Surrogate-model predictions

ML-r2SCAN+rVV10 gives glassy Sb<sub>44</sub>Se<sub>56</sub> (remark: a learned potential made the glass) a Young's modulus E of 19.6 GPa.
ML-r2SCAN+rVV10 predicts that ScGa2Sn3F21 (C2/c) has an estimated electronic band gap of 5.38 eV.
ML-r²SCAN predicts that Zn/Mg site exchange in MgAgZn<sub>2</sub> (Cmcm) (charge: 0) has a total energy change on exchanging the positions of two nearby atoms of 0.35 eV.
ML-HSE06+SOC gives In0.125Al0.625Ga0.25As0.25Sb0.75/Hg0.125Zn0.625Cd0.25S0.1875Te0.8125 on GaSb(001) (remark: this method failed a lab check) a CBO (Hg<sub>0.125</sub>Zn<sub>0.625</sub>Cd<sub>0.25</sub>S<sub>0.1875</sub>Te<sub>0.8125</sub> relative to In<sub>0.125</sub>Al<sub>0.625</sub>Ga<sub>0.25</sub>As<sub>0.25</sub>Sb<sub>0.75</sub>) of -0.40 eV.
ML-r²SCAN gives Sr17Sm3Sb10Rh3O45 (P1) a CBM effective mass of 1.51 mₑ.
ML-r²SCAN predicts that V<sub>3</sub>Zn<sub>3</sub>N (Fd-3m) (remark: without LO-TO splitting) has a highest Γ-point phonon frequency of 604 cm^-1.
ML-r2SCAN+rVV10 with HSE06 band edges predicts that P4/nmm CaHCl(001) on R-3m Ba3V2O8(01-12) has a VBO (CaHCl relative to Ba<sub>3</sub>V<sub>2</sub>O<sub>8</sub>) of 0.71 eV.
ML-r²SCAN predicts that glassy 35.1Nb<sub>2</sub>O<sub>5</sub>-44.6GeO<sub>2</sub>-20.3TiO<sub>2</sub> (mol%) (remark: a learned potential made the glass) has a static relative permittivity of 15.2.